# Values estimated by a neural network for possibly hypothetical materials

ML-HSE06 on a learned potential's paths run on CdP2F12 in No. 2, interstitial Cd (Cd_i) diffusion, ion charge: 2, path: the easiest finished: Em = 0.89 eV
ML-HSE06+SOC run on Si0.75Ge0.25/Ga on Ge(110) (remark: this method failed a lab check) finished: ΔEv (Si0.75Ge0.25 relative to Ga) = -0.11 eV
an ML model of a dielectric-dependent hybrid+SOC run on junction between β-AlGa0.5In0.5O3 and β-Ga1.5Al0.5O3, pseudomorphic on β-Ga2O3(010) (remark: this method failed a lab check) finished: ΔEc (β-Al0.5Ga1.5O3 relative to β-AlIn0.5Ga0.5O3) = 0.44 eV
ML-r2SCAN+rVV10 with HSE06 band edges run on Ba2TiO4(001)/AlGaAs2(100) [zincblende (110)] heterointerface finished: ΔEv (Ba2TiO4 relative to AlGaAs2) = -2.37 eV
ML-DFT-r2SCAN run on Sn6GeO8 in No. 186 finished: hole eff. mass = 2.13 m_0
ML-r2SCAN+rVV10 run on Na(LaH4ON2)Cl·H2O(0 1 1) surface in No. 5, from the bulk band edges finished: ionization potential = 5.77 eV
ML-r2SCAN with HSE06 band edges run on zinc orthostannate (Zn2SnO4) in No. 122, Mo at the Zn position, under the most favorable growth conditions for the defect (remark: further charges may be stable) finished: defect formation energy at mid-gap = -0.38 eV
ML-HSE06+SOC run on junction between Ga0.1875In0.8125As and In0.4375Al0.5625As0.8125Sb0.1875, pseudomorphic on GaSb(110) (remark: this method failed a lab check) finished: ΔEv (In0.8125Ga0.1875As relative to In0.4375Al0.5625As0.8125Sb0.1875) = 0.03 eV
ML-DFT-r2SCAN run on Rb2GeSi3O9 in No. 176 finished: estimated bandgap = 5.22 eV
ML-DFT-r2SCAN run on half-Heusler VCoGe finished: optical dielectric constant = 25.6
ML-DFT-r2SCAN run on strontium monosilicide (SrSi) in No. 142, Si–Sr antisite pair, charge: 0 finished: site-exchange energy for two neighboring atoms = 4.91 eV
ML-r2SCAN+rVV10 run on I4/mcm Ta2Ni(101) on Fm-3m Cu(100) (remark: this method failed a lab check) finished: work of separation per unit area = 4.12 J/m²
an ML model of a learned potential run on a-Si78Sb22 finished: mass density = 4.15 g/cm³
ML-DFT-r2SCAN run on La5Si3/4H-SiC(000-1) interface finished: interfacial energy γ = 1.50 J/m²
ML-DFT-r2SCAN run on Sr2Co2CP2(3 1 0) surface in No. 12 finished: workfunction = 3.25 eV
an ML model of the study of adsorption in HSE06 (starting from r2SCAN's structures) run on Sc2V4O9(0 1 0) surface in No. 13 finished: adsorption energy E_ads of CO calculated with the HSE06 hybrid functional = -0.68 eV